Formula	Symmetry	Functional	Electron effective mass [m0]
FrTlSb	C2/m	ML-r2SCAN+rVV10	0.32
K3Sb2(BrO3)2F7	C2/m, No. 12	ML-r2SCAN meta-GGA	2.58
Rb2NbSBr5	I4mm	ML-r2SCAN+rVV10	1.43
Cs3VO3S	R3c, No. 161	ML-r2SCAN meta-GGA	6.5
ZrP2O6F2	P-3m1	ML-r2SCAN meta-GGA	1.12
Rb(HNO3)2(NO3)	P1	ML-r2SCAN+rVV10	15.6
CaBr2 (calcium bromide)	Pm, No. 6	ML-r2SCAN+rVV10	0.78
RbScW2O8 (rubidium scandium tungsten oxide)	P-3m1, No. 164	ML-r2SCAN meta-GGA	1.46
CaMnSiS4	Pmn21	ML-r2SCAN meta-GGA	2.28
C12H12Br4CuN2	P-1, No. 2	ML-r2SCAN+rVV10	20.6
C14H18BrClN2	P-1, No. 2	ML-r2SCAN+rVV10	6.3
Li3GeBO5	Pna21, No. 33	ML-r2SCAN meta-GGA	0.60